Within an ML model of a learned potential, Ge34.3Al2.6O44.2N18.9 glass is found to have a density of 3.73 g/cm³. Within ML-r2SCAN+rVV10, the Fe(110)–MoN(10−10) interface (remark: this method failed a lab check) is found to have an ideal work of separation (W_sep) of 3.53 J m⁻². tetragonal ordered Ba0.5Ca0.5RhGe (No. 99) was studied in ML-r2SCAN+rVV10, where its estimated electronic band gap equals 0.00 eV. Within ML-r2SCAN, a (214)-oriented tetragonal Pt2CoMn surface (No. 123) is found to have an electron work function of 4.63 eV. Within ML-RPBE, a (10-10)-oriented trigonal Pt2Sc surface (No. 164) is found to have an electron work function of 3.86 eV. Within ML-HSE06, the (02-21) surface of Mg2FeAlTi2(PO4)6 (R3) (from the bulk band edges) is found to have an ionisation energy of 9.50 eV. A dilute Zr solute in Pt (Fm-3m) was studied in ML-r2SCAN, where its E_sol relative to the pure solute element equals -4.37 eV. Within ML-r2SCAN on a learned potential's paths, V_{Pb} migration in tetragonal ordered PbZr0.5Ti0.5O3 (No. 107) (ion charge: 2, path: the easiest) is found to have a migration barrier of 2.68 eV. monoclinic RbGa2Se3S (No. 9) was studied in ML-TASK, where its estimated electronic band gap equals 2.89 eV. a (100)-oriented orthorhombic Bi4YS2 surface (No. 63) was studied in ML-r2SCAN, where its γ_surf equals 0.30 J m⁻². Within ML-r2SCAN, rhombohedral Zr2Ti4HgMo6Ir5 (No. 166) is found to have a bulk modulus B_0 of 226 GPa. cubic ordered LiBa0.5Sr0.5H3 (No. 225) was studied in ML-r2SCAN, where its estimated electronic band gap equals 2.49 eV. Within ML-r2SCAN, a Ti3Sb/Si(001) stack is found to have an interfacial energy of 0.22 J m⁻². Within ML-HSE06, cubic ZnGd2O4 (No. 227) is found to have an estimated electronic band gap of 3.89 eV. alpha-potassium bichromate was studied in ML-r2SCAN, where its G equals 10.9 GPa. Within ML-HSE06, H_{i} in tetragonal calcium molybdate (No. 88) (remark: further charges may be stable) is found to have an acceptor level (1−/0) above E_v of 4.71 eV.